melilite-type CoBa2Si2O7 by ML-r2SCAN+U -> estimated least direct gap 3.81 eV
InTaMg5N6 [Pmn2_1, orthorhombic] by ML-DFT-r2SCAN -> distance to the next valence band 0.003 eV
TaSc2CoAs4 [P2_1/c, monoclinic] by ML-DFT-r2SCAN -> magnetisation 0.007 T
Sn11Te8Se5 [P63/mmc] by ML-DFT-r2SCAN -> volume 31.1 Å³ per atom
Mg9N4As2 [C2/m, monoclinic] by ML-HSE06+D3 -> volume 14.6 Å³ per atom
LaLi2KAs2 [Cmce, orthorhombic] by ML-r2SCAN + SOC -> r2SCAN gap with the coupling 1.21 eV
CrBaSO5F2 [P2_1/c, monoclinic] by ML-DFT-r2SCAN -> total infrared intensity 5732 km/mol
Ge3H9ClN2O2 [P2_1, monoclinic] by ML-r2SCAN+rVV10 -> elastic constant (C44) 6.9 GPa
Ni4Ga2ZrYGe4 [Pmm2, orthorhombic] by ML-DFT-r2SCAN -> net magnetic moment 0.000 μB per atom
PbPF7 [P-1, triclinic] by ML-r2SCAN+rVV10 and r2SCAN -> total infrared intensity 3325 km/mol
Sn2MnSr3O9 [P-3m1, trigonal], calculated at 300 K by ML-r2SCAN+U -> isochoric heat capacity 2.65 MJ/(m³ K)
cubic BaF2(111) deposited on rhombohedral double perovskite Ba2BiSbO6(0001) by ML-r2SCAN+rVV10 with HSE06 band edges -> conduction offset (film less substrate) 1.73 eV
amorphous Si71Al20Se9 oxide by ML-r2SCAN with HSE06's shift (remark: a learned potential made the glass; this method failed a lab check) -> refractive index at 633 nm 1.514
Li7Ac7NpSb7H10 [P212121] by ML-DFT-HSE06 -> estimated least direct gap 1.25 eV
Co5V3 [Cmmm, orthorhombic] by ML-DFT-r2SCAN -> states at the Fermi level 0.72 per eV per atom
Sn2ZnNi8 [Immm, orthorhombic] by ML-DFT-r2SCAN -> interband ε2 (1.25 eV) 36.4